Estimates for ideal, clean interfaces

- BaTe2(100) [I4/mcm]/MgTa2O6(100) [P4_2/mnm] junction: estimated r2SCAN+rVV10 work of separation 0.54 J/m^2
- RuAl(110) [Pm-3m]/Nb3Sn(100) [Pm-3n] junction: estimated r2SCAN+rVV10 work of separation 3.89 J/m^2
- Fd-3m LaRh2(110) on Immm V3B4(001): estimated r2SCAN+rVV10 work of separation 4.21 J/m^2
- HfO2(101) (tetragonal zirconia type) with a Co(0001) overlayer: estimated r2SCAN+rVV10 (remark: this method failed a lab check: a work of adhesion's change between two substrates) work of separation 1.41 J/m^2
- I4/mmm Gd2BiO2(103) on Pnma TiB(001): estimated r2SCAN+rVV10 work of separation 2.8 J/m^2
- BaSiO3(001) [P2_12_12_1]/Ca4Bi2O(001) [I4/mmm] junction: estimated r2SCAN+rVV10 work of separation 0.56 J/m^2
- P63/mmc NiAs(10-10) on Pm-3m Sc3InN(110): estimated r2SCAN+rVV10 work of separation 2.66 J/m^2
- AlN(10-10) [P6_3mc]/RbHoS2(0001) [R-3m] junction: estimated r2SCAN+rVV10 work of separation 0.28 J/m^2